Q: What does ML-DFT-HSE06 give for PaLaS4 (C2/m)?
A: The estimated E_g is 2.38 eV.

Task: estimate the ML-DFT-HSE06 result for Co2Se3 (Pmmn).
Answer: estimated E_g 0.00 eV

Task: estimate the ML-DFT-HSE06 result for YScSe3 (Pmmn).
Answer: estimated E_g 1.52 eV

Task: estimate the ML-GW (G0W0 from r2SCAN) result for SnNa2O3 (Cmcm).
Answer: estimated E_g 4.70 eV

Task: estimate the ML-DFT-HSE06 result for Ca7Ba6H26 (P1).
Answer: estimated E_g 3.55 eV

Q: What does ML-DFT-HSE06 give for W4CaSr8Ba3N16 (Imma)?
A: The estimated E_g is 3.01 eV.

Task: estimate the ML-DFT-HSE06 result for Cd2Sn4Po6Bi5Pt (P4/mmm).
Answer: estimated E_g 0.00 eV

Q: What does ML-HSEsol give for Cd26LiSe26I (Cm)?
A: The estimated E_g is 1.53 eV.

Task: estimate the ML-DFT-HSE06 result for NiSc2HfO6 (R3).
Answer: estimated E_g 5.41 eV

Task: estimate the ML-DFT-HSE06 result for SnAl3Ba4 (Pmm2).
Answer: estimated E_g 0.00 eV

Task: estimate the ML-DFT-HSE06 result for CuSbAs (Pmn2_1).
Answer: estimated E_g 0.00 eV

Task: estimate the ML-DFT-HSE06 result for Ga3In2P3S3 (Cm).
Answer: estimated E_g 2.16 eV

Q: What does ML-DFT-HSE06 give for Cs2NpOF5 (I41/amd)?
A: The estimated E_g is 3.67 eV.

Q: What does ML-GW (G0W0 from r2SCAN) give for Sn2ScK7O9 (I4/m)?
A: The estimated E_g is 4.92 eV.

Task: estimate the ML-DFT-HSE06 result for TiHf2C2 (C2/m).
Answer: estimated E_g 0.00 eV

Q: What does ML-HSEsol give for Cu16Hg15MgTe32 (I-4)?
A: The estimated E_g is 0.00 eV.

Q: What does ML-DFT-HSE06 give for PtAgS2 (P4/mmm)?
A: The estimated E_g is 0.00 eV.

Task: estimate the ML-DD-RSH-CAM with spin-orbit coupling result for Pd3Ag3NbCe2O12 (P-1).
Answer: estimated E_g 1.81 eV

Q: What does ML-DFT-HSE06 give for La4P3As (Cmmm)?
A: The estimated E_g is 0.00 eV.

Task: estimate the ML-G0W0 with spin-orbit coupling result for Cu2SrGeSe4 (Ama2).
Answer: estimated E_g 1.55 eV

Task: estimate the ML-DFT-HSE06 result for IrK2F6 (P-3m1).
Answer: estimated E_g 2.07 eV

Q: What does ML-DFT-HSE06 give for RbGeNbO5 (P1)?
A: The estimated E_g is 4.67 eV.

Q: What does ML-DFT-HSE06 give for BeMg7TeSe7 (P3m1)?
A: The estimated E_g is 2.70 eV.

Q: What does ML-DFT-HSE06 give for Y3La5Sb8 (R-3m)?
A: The estimated E_g is 0.00 eV.